Estimates from a network trained on simulations for real and hypothetical materials

We ran ML-r2SCAN+rVV10 on monoclinic BiGeS4 in P2/c (remark: without LO-TO splitting) and found that its highest zone-center phonon frequency is 445 cm-1.

We ran ML-r2SCAN+rVV10 with HSE06 band edges on I4/mmm Sr2ZnN2(001) on Fd-3m Si(110), fit 4 and found that its valence offset (film less substrate) is 0.07 eV.

We ran ML-DFT-HSE06 on K on the Ba site in cubic BaLaMgNbO6 in F-43m (remark: further charges may be stable) and found that its transition level above valence band (+1/0) is 0.41 eV.

We ran ML-HSE06+SOC on GaAs/Hg0.0625Mg0.9375S on MgS(001) (remark: this method failed a lab check) and found that its electron barrier from the first layer into the second is 0.19 eV.

When hexagonal AuNiPtZn3Zr3 in P-6 is calculated with ML-DFT-r2SCAN, the shear modulus is 56 GPa.

When the Ni(001)/corundum-structured Ga2O3(11−20) interface is calculated with ML-r2SCAN+rVV10 (remark: this method failed a lab check), the work of separation is 2.01 J/m².

When the Ba self-interstitial in triclinic BaCaCr2O8 in P1 is calculated with ML-DFT-HSE06 (remark: further charges may be stable), the transition level above valence band (+1/0) is 3.51 eV.

When amorphous Sn65W17Si11Ga7 oxide is calculated with ML-DFT-r2SCAN (remark: a learned potential made the glass), the static dielectric constant is 12.6.

We ran ML-r2SCAN on a learned potential's paths on S migration by the interstitial mechanism in HfZrS6 in Pm (path: the easiest) and found that its migration barrier is 0.63 eV.

When tetragonal Ni3O20Ta7 in P-4m2 is calculated with ML-DFT-PBEsol, the shear modulus is 77 GPa.

We ran ML-r2SCAN+rVV10 on a neutral F vacancy in monoclinic ClF6LiN7P2 in P2_1/c (fluorine-rich environment) and found that its formation energy is 4.02 eV.

When the (110) monoclinic Cs2S7Sb4 surface in C2/c is calculated with ML-r2SCAN+rVV10, the ionization energy is 4.60 eV.

When the (130) monoclinic As2P3SY6 surface in C2/m is calculated with ML-DFT-r2SCAN, the adsorption energy of H by r2SCAN is 0.40 eV.

When Co on the Si site in chalcopyrite-type BeP2Si (at the chemical potential limit most favorable to the defect) is calculated with ML-r2SCAN with HSE06 band edges (remark: further charges may be stable), the formation energy with Fermi level in mid gap is 2.24 eV.

We ran ML-DFT-r2SCAN on the (001) surface of NaMn3O6 in C2/m and found that its ionization energy is 3.13 eV.

When amorphous Fe–Zr–B (74 at.% Fe, 9 at.% Zr and 17 at.% B) is calculated with ML-DFT-r2SCAN (remark: a learned potential made the glass; the modulus is about 15% above a fully relaxed glass's), the Young's modulus is 152 GPa.

We ran ML-r2SCAN on a learned potential's paths on migration of the Mg vacancy in orthorhombic HgMg2S3 in Fdd2 (ion charge: 2, path: the easiest) and found that its migration barrier is 0.81 eV.

We ran ML-r2SCAN+rVV10 on the CuInTe2(001) [I-42d]/SrTiO3(100) [Pm-3m] interface (remark: this method failed a lab check) and found that its work of separation is 0.34 J/m².

When the LaRh(010) [Cmcm]/CaTe(100) [Fm-3m] interface is calculated with ML-r2SCAN+rVV10 (remark: this method failed a lab check), the work of separation is 0.75 J/m².

We ran ML-DFT-r2SCAN on the (110) orthorhombic GeSc2Se5 surface in Cmc2_1 (from the bulk band edges) and found that its ionization energy is 5.73 eV.

We ran ML-DFT-r2SCAN on orthorhombic Hf2LuN5Zr in Cmc2_1 and found that its electronic permittivity is 9.7.

When monoclinic AlBiO8Sc2 in P2 is calculated with ML-r2SCAN+U, the shear modulus is 77 GPa.

We ran ML-HSE06+SOC on In0.0625Al0.875Ga0.0625N/Ga0.125Al0.875N grown on AlN(0001) (remark: this method failed a lab check) and found that its electron barrier from the first layer into the second is 0.33 eV.

We ran ML-r2SCAN with HSE06's shift on amorphous Si10Se69S21 (remark: a learned potential made the glass; this method failed a lab check) and found that its predicted Tauc gap is 1.66 eV.

We ran ML-r2SCAN+rVV10 on monoclinic Ag2Cs2GeS4 in C2/m and found that its mean electron effective mass is 0.42 m_e.

When rhombohedral B2MgMn2O6 in R-3 is calculated with ML-DFT-HSE06, the electronic permittivity is 3.16.

We ran ML-r2SCAN with HSE06 band edges on a MoAl5 contact to Ga2AsSb(001) (remark: this method failed a lab check) and found that its electron barrier is 0.04 eV.

We ran ML-DFT-HSE06 on tetragonal O6Sb2Zn in P4_2/mnm and found that its static dielectric constant is 11.2.

We ran ML-DFT-HSE06 on C on the As site in rhombohedral As4HgSc4Se in R3m (remark: further charges may be stable) and found that its transition level above valence band (0/-1) is 0.00 eV.

When orthorhombic BeF35Hf6Pr3 in Ibam (300 K) is calculated with ML-DFT-r2SCAN, the isotopically pure lattice thermal conductivity is 1.05 W/(m K).

We ran ML-DFT-r2SCAN on the (11-21) hexagonal AgLaSn surface in P-62m and found that its work function is 3.59 eV.

We ran ML-DFT-r2SCAN on LaThSbSiO4 in Pbcm and found that its shear modulus is 57 GPa.